These calculated values have been blurred a little, so none is exact

diamond-cubic Ge in Fd-3m, B_Ge-S_Ge complex / approximate HSE06 / binding energy in the neutral charge state 0.72 eV
monoclinic ZrO2 in P21/c, Ta_Zr substitution beside N replacing an O atom / approximate HSE06 / neutral complex dissociation energy 3.43 eV
α-quartz SiO2, C on O's site next to Hf on Si's site / approximate HSE06 / charge-neutral pair binding energy -0.47 eV
LiTaO3, interstitial Zr atom in charge state +4, rhombohedral / approximate r2SCAN (remark: The r2SCAN search in the smaller supercell gave a path whose top lies 0.2 eV above this path's highest saddle in that same cell; In r2SCAN the search met a form with two or more host atoms on other elements' sites, 1.7 eV under the path's top) / diffusion barrier (in all three dimensions) 4.03 eV
silicon, Zn atom occupying a Si site paired with an extra, interstitial C atom / approximate HSE06 (remark: Zn_Si–C_i(0) can rearrange into a lower defect; Zn_Si–C_i(0) has rearranged away from the named sites; the host may rearrange around Zn_Si–C_i(0); Zn_Si–C_i can rearrange into a lower defect) / E_C − ε(0/-1) 0.71 eV
hexagonal La2O3, single N atom replacing O in the first coordination shell of interstitial H / approximate HSE06 (remark: the host may rearrange around N_O–H_i(+2)) / energy of the +2/0 transition below the conduction band bottom 3.96 eV
w-AlN, 1NN complex of Zn occupying one Al site with a vacancy on the Al sublattice / approximate HSE06 (remark: Zn_Al–v_Al can rearrange into a lower defect) / -1/-2 level below the conduction band minimum 3.33 eV
SiC, Se(Si) diffusing via V(Si), q = 0, 3C, unpaired electrons: 2 / approximate HSE06 (remark: In r2SCAN the search met a form with two or more host atoms on other elements' sites, 1.6 eV under the path's top) / migration barrier (in all three dimensions) 5.77 eV